# Approximate values from a learned model for possibly hypothetical materials

tetragonal Ti₆Mo₃N (P4/m) was studied in ML-r2SCAN meta-GGA, where its estimated electronic band gap equals 0.00 eV.
rhombohedral Y₁₂Ti₁₅N₂₈ (R-3m) was studied in ML-r2SCAN meta-GGA, where its estimated electronic band gap equals 0.00 eV.
Within ML-r2SCAN with hybrid band edges, amorphous Si₀.₆Hf₀.₄O₁.₄₅N₀.₃₆ deposited on ML MoS₂ (remark: a learned potential made the glass; this method failed a lab check) is found to have a conduction band discontinuity (Si₀.₆Hf₀.₄O₁.₄₅N₀.₃₆ relative to MoS₂) of 2.31 eV.
the (010) monoclinic Ba₇MgSn₁₂O₃₂ surface (Cm) (from the bulk band edges) was studied in ML-HSE06 hybrid DFT, where its IP equals 6.64 eV.
O diffusion via vacancies in monoclinic Bi₂OsO₆ (C2/c) (path: the easiest) was studied in ML-r2SCAN on a learned potential's paths, where its migration barrier equals 0.64 eV.
Within ML-r2SCAN+rVV10, triclinic CrO₃F (P-1) is found to have a ΔE_f of -1.53 eV per atom.
Within ML-r2SCAN meta-GGA, non-crystalline SiCNH (atomic ratio Si:C:N:H = 26:14:4:56, ρ = 2.214 g/cm³) (remark: a learned potential made the glass) is found to have a low-frequency dielectric constant of 7.35.
Within ML-r2SCAN+rVV10 with HSE06 band edges, a substitutional Li impurity at the Mg site (Li_Mg) in orthorhombic Sr₂MgBiSb (Cmc2₁) (remark: further charges may be stable) is found to have a (0/-1) acceptor level above the valence band of 0.00 eV.
Within ML-r2SCAN+rVV10, AgAl5S8 (P-42m) is found to have a ΔE_f of -1.11 eV per atom.
Within an ML model of a learned potential, non-crystalline silicon scandium oxynitride (Si₀.₈₁Sc₀.₁₉O₁.₄₀₉N₀.₃₃₁) is found to have a mass density (ρ) of 2.63 g/cm³.
tetragonal V₃Mn₂Al (P4mm) was studied in ML-r2SCAN meta-GGA, where its estimated electronic band gap equals 0.00 eV.
Within ML-r2SCAN meta-GGA, orthorhombic CaScAg₂Ga₄ (Amm2) is found to have a ΔE_f of -0.42 eV per atom.
Within ML-r2SCAN+rVV10, trigonal H₁₆C₁₀N₂O₇ (P-3) is found to have an effective mass (holes) of 8.9 m₀.
the GaAs₀.₉₃₇₅P₀.₀₆₂₅/Al₀.₄₃₇₅Ga₀.₅₆₂₅As₀.₈₁₂₅P₀.₁₈₇₅ interface, coherently strained to (001)-oriented GaAs was studied in ML-HSE06 + spin-orbit coupling (remark: this method failed a lab check), where its valence band discontinuity ΔE_v (positive if higher in GaAs₀.₉₃₇₅P₀.₀₆₂₅) equals 0.30 eV.
Within ML-HSE06 hybrid DFT, monoclinic C₅H₆N₄O (P2₁) is found to have an estimated electronic band gap of 4.47 eV.
Within ML-HSE06 hybrid DFT, the (001) tetragonal Sr₃TiGeO₇ surface (I4mm) (from the bulk band edges) is found to have an IP of 4.48 eV.
Ba2Ti3O8 (Cm) was studied in ML-r2SCAN meta-GGA, where its estimated electronic band gap equals 2.84 eV.
Within ML-r2SCAN meta-GGA, perovskite lanthanum tungsten nitride is found to have a low-frequency dielectric constant of 77.
amorphous Al61Ti22Hf12Ca5 oxide was studied in ML-r2SCAN+rVV10 (remark: a learned potential made the glass), where its Young's modulus equals 144 GPa.
Within ML-r2SCAN with HSE06's shift, non-crystalline silicon aluminum zirconium boron oxynitride (Si₀.₅₅Al₀.₃₁Zr₀.₀₉B₀.₀₅O₀.₉₁N₀.₆₀₇) (remark: a learned potential made the glass; this method failed a lab check) is found to have an estimated Tauc band gap of 4.09 eV.
Within ML-r2SCAN+rVV10, Pm-3m YPd3(100) on R-3m YOF(0001) (remark: this method failed a lab check) is found to have a work of separation of 0.69 J m⁻².
Within ML-r2SCAN+rVV10, non-crystalline Y₀.₄₄B₀.₃₄In₀.₂₂Ox (remark: a learned potential made the glass) is found to have a mass density (ρ) of 4.86 g/cm³.
A missing Se atom (V_Se) in monoclinic ThSSe (P2₁/c) (under the most favorable growth conditions for the defect) was studied in ML-r2SCAN with HSE06 band edges (remark: further charges may be stable), where its E_form (E_F at midgap) equals -0.04 eV.
Within ML-DFT-LDA, monoclinic VMo₃Pd₈S₄ (C2) is found to have a rigidity modulus of 54 GPa.